double perovskite NaSm<sub>2</sub>IrO<sub>6</sub>, (0 1 0)-oriented surface, from the bulk band edges; ML-r²SCAN (remark: 4f levels left out); E<sub>vac</sub> − E<sub>VBM</sub> 4.65 eV
SrCaCdP<sub>2</sub> (Cmc2<sub>1</sub>, orthorhombic), (1 0 0)-oriented surface, from the bulk band edges; ML-r²SCAN+rVV10; E<sub>vac</sub> − E<sub>VBM</sub> 3.87 eV
CaCu<sub>2</sub>O<sub>3</sub> (Pmmn, orthorhombic), (1 0 0)-oriented surface, from the bulk band edges; ML-HSE; E<sub>vac</sub> − E<sub>VBM</sub> 5.26 eV
Ac<sub>2</sub>TiO<sub>5</sub> (Pnma, orthorhombic), (0 0 1)-oriented surface, from the bulk band edges; ML-HSE; E<sub>vac</sub> − E<sub>VBM</sub> 5.73 eV
NaNd<sub>3</sub>GeS<sub>7</sub> (P6<sub>3</sub>, hexagonal), (11-20)-oriented surface, from the bulk band edges; ML-r²SCAN+rVV10 (remark: 4f levels left out); E<sub>vac</sub> − E<sub>VBM</sub> 4.63 eV
CdAl<sub>2</sub>SiSb<sub>4</sub> (I-42m, tetragonal), (2 1 1)-oriented surface, from the bulk band edges; ML-HSE; E<sub>vac</sub> − E<sub>VBM</sub> 5.04 eV
MgZn<sub>2</sub>SrO<sub>4</sub> (I-42m, tetragonal), (1 0 1)-oriented surface, from the bulk band edges; ML-r²SCAN; E<sub>vac</sub> − E<sub>VBM</sub> 4.67 eV
ZnGaCuTePdSe<sub>2</sub> (P2<sub>1</sub>/c, monoclinic), (0 1 0)-oriented surface, from the bulk band edges; ML-r²SCAN; E<sub>vac</sub> − E<sub>VBM</sub> 5.05 eV